Estimates for ideal, clean interfaces

1. CuPd(110) in contact with NbC(001) (rock salt structure): ML-predicted r²SCAN+rVV10 (remark: this method has passed no lab check, and failed one on pairs that react) separation work 2.7 J m-2
2. Ru(0001) in contact with YF<sub>3</sub>(111) (β-YF3 structure): ML-predicted r²SCAN+rVV10 (remark: this method failed a lab check: a work of adhesion's change between two substrates) separation work 0.7 J m-2
3. TiIr<sub>3</sub>(111)/ScPt<sub>3</sub>(111) stack: ML-predicted r²SCAN+rVV10 ideal work of separation (W<sub>sep</sub>) 5.3 J m-2
4. Ti<sub>3</sub>InN(110)/VRh<sub>3</sub>(110) stack: ML-predicted r²SCAN+rVV10 ideal work of separation (W<sub>sep</sub>) 5.5 J m-2
5. Ta(110)/LiI(100) stack: ML-predicted r²SCAN+rVV10 (remark: this method failed a lab check: work of separation) ideal work of separation (W<sub>sep</sub>) 0.7 J m-2
6. InP(100)/BeTe(100) stack: ML-predicted r²SCAN+rVV10 ideal work of separation (W<sub>sep</sub>) 2 J m-2
7. ZrGe(001)/Sn(101) stack: ML-predicted r²SCAN+rVV10 ideal work of separation (W<sub>sep</sub>) 1.6 J m-2
8. Ru<sub>7</sub>B<sub>3</sub>(11-20)/ZrW<sub>2</sub>(110) stack: ML-predicted r²SCAN+rVV10 ideal work of separation (W<sub>sep</sub>) 6.4 J m-2
9. NaBr(100)/ZnTe(100) stack: ML-predicted r²SCAN+rVV10 ideal work of separation (W<sub>sep</sub>) 0.4 J m-2
10. Pmmn TaNi3(010) on P4/mmm CuAu(001): ML-predicted r²SCAN+rVV10 ideal work of separation (W<sub>sep</sub>) 4.3 J m-2
11. Ti<sub>2</sub>C(110)/V(110) stack: ML-predicted r²SCAN+rVV10 ideal work of separation (W<sub>sep</sub>) 4.8 J m-2
12. Ir<sub>3</sub>Si(001)/orthorhombic CsPbBr<sub>3</sub>(010) stack: ML-predicted r²SCAN+rVV10 (remark: this method failed a lab check: work of separation) ideal work of separation (W<sub>sep</sub>) 1 J m-2
13. AlB2-type YSi<sub>2</sub>(10-10)/Ta<sub>3</sub>B<sub>2</sub>(100) stack: ML-predicted r²SCAN+rVV10 ideal work of separation (W<sub>sep</sub>) 3.4 J m-2
14. P-6m2 LiPd(10-11) on Pm-3m Fe4N(110): ML-predicted r²SCAN+rVV10 ideal work of separation (W<sub>sep</sub>) 2.5 J m-2
15. MoB<sub>2</sub>(10-11)/Cr(110) stack: ML-predicted r²SCAN+rVV10 ideal work of separation (W<sub>sep</sub>) 4.9 J m-2
16. Be(0001) in contact with MoB(110) (α-MoB structure): ML-predicted r²SCAN+rVV10 (remark: this method has passed no lab check, and failed one on pairs that react) separation work 3.3 J m-2
17. Pm-3m LaPb3(110) on Fm-3m Ca(110): ML-predicted r²SCAN+rVV10 ideal work of separation (W<sub>sep</sub>) 1.7 J m-2
18. Pt(100)/Si<sub>3</sub>Ge(210) [diamond structure (310)] stack: ML-predicted r²SCAN+rVV10 (remark: this method failed a lab check: work of separation) ideal work of separation (W<sub>sep</sub>) 4.7 J m-2
19. Cu(111)/ScPt<sub>3</sub>(100) stack: ML-predicted r²SCAN+rVV10 ideal work of separation (W<sub>sep</sub>) 3.7 J m-2
20. Ag<sub>2</sub>SO<sub>4</sub>(011)/Ba<sub>2</sub>MgWO<sub>6</sub>(110) stack: ML-predicted r²SCAN+rVV10 ideal work of separation (W<sub>sep</sub>) 0.9 J m-2
21. F-43m BeTe(110) on Fm-3m Mg2Sn(110): ML-predicted r²SCAN+rVV10 ideal work of separation (W<sub>sep</sub>) 0.3 J m-2
22. LaP(100)/monoclinic Ga<sub>2</sub>O<sub>3</sub>(100) stack: ML-predicted r²SCAN+rVV10 ideal work of separation (W<sub>sep</sub>) 0.6 J m-2
23. ThN(111)/Pd<sub>2</sub>Si(11-21) stack: ML-predicted r²SCAN+rVV10 ideal work of separation (W<sub>sep</sub>) 3.4 J m-2
24. Au(111) in contact with Si-terminated Ti<sub>3</sub>SiC<sub>2</sub>(0001) (312 MAX structure): ML-predicted r²SCAN+rVV10 (remark: this method has passed no lab check, and failed one on pairs that react) separation work 2.8 J m-2
25. P63/mmc Hf(0001) on Pm-3n Nb3Sn(100): ML-predicted r²SCAN+rVV10 ideal work of separation (W<sub>sep</sub>) 3.9 J m-2
26. Pt<sub>2</sub>Ge(10-11)/SiC<sub>2</sub>N<sub>4</sub>(100) stack: ML-predicted r²SCAN+rVV10 (remark: this method failed a lab check: work of separation) ideal work of separation (W<sub>sep</sub>) 0.9 J m-2
27. SrHg(110)/TiTe<sub>2</sub>(0001) stack: ML-predicted r²SCAN+rVV10 ideal work of separation (W<sub>sep</sub>) 1.2 J m-2
28. CuPd(110) in contact with ThO<sub>2</sub>(111) (fluorite structure): ML-predicted r²SCAN+rVV10 (remark: this method failed a lab check: a work of adhesion's change between two substrates) separation work 1.1 J m-2
29. Cs(110)/CoSi<sub>2</sub>(111) stack: ML-predicted r²SCAN+rVV10 ideal work of separation (W<sub>sep</sub>) 1.1 J m-2
30. NbAs<sub>2</sub>(10-1)/Nb<sub>2</sub>B<sub>3</sub>(111) stack: ML-predicted r²SCAN+rVV10 ideal work of separation (W<sub>sep</sub>) 2.2 J m-2
31. I4/mmm In(110) on Pm-3m TmIn3(111): ML-predicted r²SCAN+rVV10 ideal work of separation (W<sub>sep</sub>) 1.3 J m-2
32. Pm-3m LaMg(100) on P213 RuSi(110): ML-predicted r²SCAN+rVV10 (remark: this method failed a lab check: work of separation) ideal work of separation (W<sub>sep</sub>) 3.1 J m-2